Compound, Space group, Method, Shear modulus of elasticity [GPa]
CaNi2Sn3, Cmcm, ML-r2SCAN, 36.7
RbLiZrS3, P21/m, ML-r2SCAN, 20.2
Mo2SiO7, #1, ML-r2SCAN, 71
GaY6Se4S, #12, ML-r²SCAN+rVV10, 50
AlIr4P4, #71, ML-r2SCAN, 85
ReSbO6, #225, ML-r2SCAN, 134
Pd2ScCaAs2, #194, ML-r2SCAN, 35.3
Pd6YKSe8S, #200, ML-r²SCAN+rVV10, 26.8
SbInS2, #5, ML-r2SCAN, 12.2
CoZnLa2Ca, #131, ML-r2SCAN, 18.7
Re3InV4Ti6Hf, #12, ML-r2SCAN, 63
CuBr2O6, #4, ML-r²SCAN+U, 15.4
holmium dodecaboride, #225, ML-r2SCAN, 215
YZrGe2Sb2, P4mm, ML-r2SCAN, 59
Pb2TlSe2S, #65, ML-r²SCAN+rVV10, 20.2
Cu8V5Mg3Ge5, #65, ML-r²SCAN+D4, 63